Zn<sub>3</sub>Rh<sub>4</sub>Co [Pmmm] by ML-r2SCAN → ħω_p 4.89 eV
CdMgS<sub>2</sub> [Pmn2<sub>1</sub>], H at an interstitial site, at the chemical potential limit most favorable to the defect by ML-r²SCAN+rVV10 with HSE06 band edges (remark: further charges may be stable) → formation energy with the Fermi level at midgap 1.52 eV
Fe<sub>4</sub>TbB<sub>4</sub> [P4<sub>2</sub>/n] by ML-r2SCAN → ħω_p 1.10 eV
LaPb/a-HfO<sub>2</sub> stack by ML-r2SCAN (remark: a learned potential made the glass) → work per unit area to separate the interface without relaxation 2.48 J/m²
La<sub>2</sub>O<sub>3</sub>–Al<sub>2</sub>O<sub>3</sub>–SiO<sub>2</sub> glass (45 mol% La<sub>2</sub>O<sub>3</sub>, 35.1 mol% Al<sub>2</sub>O<sub>3</sub>, 19.8 mol% SiO<sub>2</sub>) by ML-HSE06 (remark: a learned potential made the glass) → predicted E<sub>gap</sub> (incl. tail states) 5.27 eV
NpK<sub>3</sub>Cs<sub>4</sub>S<sub>8</sub> [R-3m] by ML-r²SCAN+rVV10 → effective mass of electrons 9.0 m₀
Cs6MnS4 [P63mc] by ML-r2SCAN (remark: without LO-TO splitting) → highest-frequency Γ mode without LO–TO splitting 248 cm^-1
Zn<sub>2</sub>RhLa<sub>8</sub>(0 0 1) surface [C2/m] by ML-BEEF-vdW, on RPBE's structures → ΔE<sub>ads</sub> of H* (DFT, BEEF-vdW) -0.72 eV
NbLu<sub>3</sub>O<sub>7</sub> [C222<sub>1</sub>] by ML-HSE06 with spin-orbit coupling where it matters, over all directions → effective mass of electrons 1.55 m₀
Bi<sub>3</sub>LiS<sub>6</sub> [P-31c], neutral Bi-site vacancy, Bi-rich regime by ML-r2SCAN → formation enthalpy 2.19 eV
CoBa<sub>2</sub>F<sub>6</sub>(3 1 1) surface [Cmce], from the bulk band edges by ML-HSE06 → IP 6.85 eV
Ga<sub>7</sub>Pt<sub>3</sub> [Im-3m] by ML-r2SCAN → ħω_p 4.54 eV
Hf<sub>8</sub>MgCd<sub>3</sub>Ca<sub>4</sub>O<sub>24</sub>(1 0 0) surface [Pmc2<sub>1</sub>] by ML-r2SCAN → IP 5.96 eV
WSr<sub>3</sub>Te<sub>5</sub>(0 1 2) surface [Pm] by ML-r2SCAN → vacuum work function 4.21 eV
HfRaN<sub>2</sub> [R-3m], neutral N-site vacancy, N-rich regime by ML-r2SCAN → formation enthalpy 2.12 eV
CdHfB<sub>2</sub>O<sub>6</sub>(0001) surface [R-3] by ML-r2SCAN → IP 6.13 eV
SeF<sub>2</sub>(0 1 0) surface [Aea2] by ML-r²SCAN+rVV10 → surface energy γ 0.14 J/m²
amorphous Sn49Si34Ga17 oxide by ML-r²SCAN+rVV10 (remark: a learned potential made the glass) → tensile modulus 93 GPa
AcLaO<sub>2</sub>Te [P3m1] by ML-r²SCAN+rVV10 → E<sub>f</sub> -3.27 eV atom⁻¹
Pb<sub>4</sub>O<sub>7</sub>F(0 0 1) surface [Imm2] by ML-r2SCAN → surface energy γ 0.45 J/m²
ZnHfErSi<sub>2</sub> [C2/m] by ML-r2SCAN → E<sub>f</sub> -0.69 eV atom⁻¹
bismuth niobate (BiNbO<sub>4</sub>) [Pnc2], N-for-O substitution, at the chemical potential limit most favorable to the defect by ML-r²SCAN with HSE06 band edges (remark: further charges may be stable) → formation energy with the Fermi level at midgap 2.48 eV
Y<sub>5</sub>As<sub>4</sub>S [Immm] by ML-r²SCAN, from the Fermi surface → mean plasma frequency 3.40 eV
amorphous Y45Ti37Si18 oxide by ML-r²SCAN with HSE06's shift (remark: a learned potential made the glass; this method failed a lab check) → predicted Tauc gap 4.48 eV
rhombohedral TlErS<sub>2</sub>(0001) on orthorhombic Rh<sub>2</sub>O<sub>3</sub>(100) by ML-r²SCAN+rVV10 with HSE06 band edges (remark: 4f levels left out) → valence band offset (TlErS<sub>2</sub> relative to Rh<sub>2</sub>O<sub>3</sub>) 0.93 eV
MgO–Al<sub>2</sub>O<sub>3</sub>–B<sub>2</sub>O<sub>3</sub>–SiO<sub>2</sub> glass (79.8 mol% MgO, 11 mol% Al<sub>2</sub>O<sub>3</sub>, 4.6 mol% B<sub>2</sub>O<sub>3</sub>, 4.6 mol% SiO<sub>2</sub>) by ML-r²SCAN+rVV10 (remark: a learned potential made the glass) → density ρ 2.92 g cm⁻³
amorphous B59P26Al15 oxide by ML-r²SCAN with HSE06's shift (remark: a learned potential made the glass; this method failed a lab check) → predicted Tauc gap 7.68 eV
bilayer of TaPd<sub>2</sub>Se<sub>3</sub> by ML-r²SCAN+rVV10 (remark: this method failed a lab check) → separation work 0.368 J/m²
TcUO<sub>6</sub> [P-3] by ML-r²SCAN+rVV10 → predicted energy gap 0.00 eV
SiO<sub>2</sub>–SrO glass (66 mol% SiO<sub>2</sub>, 34 mol% SrO) by ML-r²SCAN+rVV10 (remark: a learned potential made the glass) → tensile modulus 62 GPa
C10H6Cl3NO2S [P-1], (100) surface by ML-r²SCAN+rVV10 → IP 5.86 eV
interface of ZnO with Al<sub>0.5625</sub>Ga<sub>0.4375</sub>N grown on AlN(0001) by ML-HSE06+SOC (remark: this method failed a lab check) → valence band offset (ZnO relative to Al<sub>0.5625</sub>Ga<sub>0.4375</sub>N) 0.59 eV